Neural-network predictions for materials that may not exist.

ML-r2SCAN gives a Ga2Ge3Sr3(101) slab (Pnma, no. 62) a surface energy per unit area of 0.7 J/m2. ML-r2SCAN+rVV10 predicts that a Bi3La2Zn2(001) slab (C2/m, no. 12) has a surface energy per unit area of 0.7 J/m2. ML-r2SCAN predicts that a lead bismuth niobate(13-4) slab (P1, no. 1) has a surface energy per unit area of 0.8 J/m2. ML-r2SCAN gives an In2SSe(0001) slab (P-6m2, no. 187) a surface energy per unit area of 0.0 J/m2. ML-r2SCAN gives the (112) surface of U2RuN2 (I4/mmm) a surface energy per unit area of 1.5 J/m2. ML-r2SCAN+rVV10 predicts that the (10-10) surface of Ba2CuSi3 (P6/mmm) has a surface energy per unit area of 1.1 J/m2. ML-r2SCAN predicts that a cobalt orthovanadate(001) slab (Cmc2_1, no. 36) has a surface energy per unit area of 0.8 J/m2. ML-r2SCAN+rVV10 predicts that an Al9LaPt2(101) slab (I4_1/amd, no. 141) has a surface energy per unit area of 1.2 J/m2.